Machine-learning estimates, not calculations

[surrogate r²SCAN+rVV10] Pt3Ge2(100) (Pnma)/CdSe(11-20) (P63mc) (remark: this method failed a lab check: work of separation): separation work = 1.58 J/m²
[surrogate r²SCAN+rVV10] Co(100) (Fm-3m)/ZrH2(101) (I4/mmm): separation work = 3.13 J/m²
[surrogate r²SCAN+rVV10] Hf5Ge3(10-10) (P63/mcm)/MgPd(110) (Pm-3m): separation work = 3.23 J/m²
[surrogate r²SCAN+rVV10] NbPd3(001) (I4/mmm)/PaAs(100) (Fm-3m): separation work = 3.77 J/m²
[surrogate r²SCAN+rVV10] Pnma CaZrO3(100) on P4mm BaTiO3(110): separation work = 2.74 J/m²
[surrogate r²SCAN+rVV10] LaCd(100) (Pm-3m)/NaBr(100) (Fm-3m) (remark: this method failed a lab check: work of separation): separation work = 0.38 J/m²
[surrogate r²SCAN+rVV10] Ni3Se2(10-11) (R32)/Ge(110) (Fd-3m) (remark: this method failed a lab check: work of separation): separation work = 1.17 J/m²
[surrogate r²SCAN+rVV10] Sc2C(0001) (P-3m1)/Ga2O3(0001) (R-3c) (remark: this method failed a lab check: work of separation): separation work = 2.8 J/m²
[surrogate r²SCAN+rVV10] CuZn(110) on ZnWO4(010) (wolframite structure) (remark: this method failed a lab check: a work of adhesion's change between two substrates): ideal work of separation (W_sep) = 0.67 J/m²
[surrogate r²SCAN+rVV10] HgCdO2(11-1) (C2/m)/LiNbO2(0001) (P63/mmc): separation work = 1.13 J/m²
[surrogate r²SCAN+rVV10] ScTe(10-13) (P63/mmc)/MnTe(0001) (P63/mmc) (remark: this method failed a lab check: work of separation): separation work = 1.06 J/m²
[surrogate r²SCAN+rVV10] Au(110) (Fm-3m)/Ba3Nb2O8(0001) (R-3m) (remark: this method failed a lab check: work of separation): separation work = 0.5 J/m²
[surrogate r²SCAN+rVV10] Pm-3m Ni3Ge(111) on Cmcm CrB(010): separation work = 4.36 J/m²
[surrogate r²SCAN+rVV10] Ni3Sn4(100) (C2/m)/SrHg(100) (Pm-3m): separation work = 2.06 J/m²
[surrogate r²SCAN+rVV10] HfB2(0001) (P6/mmm)/W2B(211) (I4/mcm): separation work = 6.04 J/m²
[surrogate r²SCAN+rVV10] ZrIr3(111) (Pm-3m)/NdPt2(111) (Fd-3m): separation work = 4.07 J/m²
[surrogate r²SCAN+rVV10] α-cristobalite-type SiO2(001)–Pb(001) interface (remark: this method failed a lab check: a work of adhesion's change between two substrates): ideal work of separation (W_sep) = 0.8 J/m²
[surrogate r²SCAN+rVV10] CaMg2Sb2(0001) (P-3m1)/GaAs(111)A (F-43m): separation work = 0.95 J/m²
[surrogate r²SCAN+rVV10] P21/c MoO2(010) on P4/nmm ThOSe(001) (remark: this method failed a lab check: work of separation): separation work = 0.33 J/m²
[surrogate r²SCAN+rVV10] MoS2(0001) (P63/mmc)/CaMg2Sb2(0001) (P-3m1): separation work = 0.43 J/m²
[surrogate r²SCAN+rVV10] P63/mmc Ti2AlN(10-10) on P6/mmm MgB2(10-10): separation work = 3.38 J/m²
[surrogate r²SCAN+rVV10] Pm-3m CsCl(110) on P-3m1 CaMg2N2(10-11): separation work = 0.37 J/m²
[surrogate r²SCAN+rVV10] Ti5Se4(110) (I4/m)/Pt2Ge(10-11) (P-62m): separation work = 1.91 J/m²
[surrogate r²SCAN+rVV10] Cu3NbS4(100) (P-43m)/TlInS2(10-10) (P63/mmc): separation work = 0.71 J/m²
[surrogate r²SCAN+rVV10] P-3m1 Ti2O(10-10) on Im-3m Mo(110): separation work = 5.08 J/m²
[surrogate r²SCAN+rVV10] Fm-3m Cu(110) on R-3 BaSnF6(11-20) (remark: this method failed a lab check: work of separation): separation work = 0.47 J/m²
[surrogate r²SCAN+rVV10] CaHI(001) (P4/nmm)/GeTe(100) (Fm-3m): separation work = 0.27 J/m²
[surrogate r²SCAN+rVV10] Ag(100) (Fm-3m)/Ca(110) (Fm-3m): separation work = 1.58 J/m²
[surrogate r²SCAN+rVV10] Y2C3(100) (I-43d)/NbN(10-12) (P-6m2): separation work = 3.54 J/m²
[surrogate r²SCAN+rVV10] TaGe2(0001) (P6222)/K(111) (Im-3m): separation work = 0.97 J/m²
[surrogate r²SCAN+rVV10] P42/mnm CrO2(100) on P42/mnm RuO2(110): separation work = 1.79 J/m²
[surrogate r²SCAN+rVV10] Ti5Si4(100) (P41212)/RbDyS2(0001) (R-3m) (remark: this method failed a lab check: work of separation): separation work = 0.41 J/m²